Machine-learning estimates, not calculations

Calculations on Ga on Si's site next to Sr on Si's site in ZrSiO4 (I41/amd) with ML-predicted HSE06 yield a binding energy, neutral complex from neutral partners of 0.83 eV.
With ML-HSE06, we obtain for the Be_i-Ni_i pair in polar orthorhombic HfO2 (Pca21) a defect-pair binding energy for Be_i(+2) + Ni_i(+2) → Be_i–Ni_i(+4) of -0.54 eV.
With surrogate HSE06, we obtain for an As_O substitution paired with titanium in place of one aluminum atom in alpha-Al2O3 a pair binding energy for a Fermi level at the valence band's top of -1.6 eV.
Calculations on the nearest-neighbour pair of Y substituting for Ga and the Se-on-O substitution in InGaZnO4 (P2/m) (an ordered alloy) with surrogate HSE06 yield a binding energy of the pair in charge state 0 of -0.01 eV.
With surrogate HSE06, we obtain for a Be interstitial beside substitutional C on the N sublattice in wurtzite AlN a neutral binding energy of 2.88 eV.
Calculations on Ag substituting for In next to a Mn_i interstitial in bixbyite In2O3 with ML-estimated HSE06 yield a binding energy for all-neutral constituents of 4.31 eV.
With ML-predicted HSE06, we obtain for zinc substituting for silicon paired with a nitrogen atom at an interstitial site in 3C-SiC a binding energy of the +2 complex of 1.8 eV.
With estimated HSE06, we obtain for a complex of an Ag_Si substitution and a Zr_Si substitution in α-quartz SiO2 a Fermi-level-dependent binding energy at the valence band's top of 0.69 eV.